crystal	symmetry	case	theory	remark	result
CaAu3Ge	P4/nmm	-	ML-r2SCAN	-	E_form (SOC) -0.49 eV atom⁻¹
Zr3TaMg2	Cmmm	-	ML-r2SCAN	-	interband part of Im ε(ω) at a photon energy of 0.75 eV 50.7
CaZrF6	Fm-3m	-	ML-r²SCAN + SOC	-	E_g (r2SCAN+SOC) 7.76 eV
PdPtTaAl	Pmmm	-	ML-r2SCAN	-	Poisson's ratio σ 0.348
monoclinic cesium thallium bromide (Cs5TlBr6)	C2/m, #12	-	ML-r²SCAN+rVV10 shifted to the HSE06 gap	-	direct optical absorption onset E_onset at 1 μm⁻¹ 5.16 eV
rhombohedral CdAlSbTe	R3m, #160	Mg_{Al}	ML-HSE06	further charges may be stable	E_c − ε(-/0) 1.78 eV
rhombohedral zinc indium arsenide (ZnInAs)	R-3m, #166	-	ML-r2SCAN	-	elastic tensor component C33 73 GPa
hexagonal Be3TeSe2	P6_1, #169	at 300 K	ML-r²SCAN+rVV10	-	heat capacity at constant volume (C_v) 1.78 MJ/(m³ K)
triclinic LaB17H11O11	P-1, #2	-	ML-r²SCAN + SOC	-	conduction-band spin-splitting constant α 0.0000 eV Å
orthorhombic intermetallic Zr2Ag4Bi3	Fmmm, #69	-	ML-r2SCAN	-	unscreened plasma energy of the conduction electrons 3.19 eV
orthorhombic cadmium strontium oxide (CdSr4O5)	Pca2_1, #29	-	ML-r2SCAN	-	cohesive energy E_c 4.86 eV atom⁻¹
Ba8In2Al	P3	-	ML-r2SCAN	-	cohesive energy E_c 2.53 eV atom⁻¹